Machine-learning estimates, not calculations

{"compound": "Zr3Te(100) (I-4)/Pt(110) (Fm-3m)", "method": "estimated r2SCAN+rVV10", "work of separation [J/m²]": 5.4}
{"compound": "Co(0001)/Si-terminated RuSi(111) (caesium chloride structure)", "method": "estimated r2SCAN+rVV10", "remark": "this method has passed no lab check, and failed one on pairs that react", "work of separation [J/m²]": 3.8}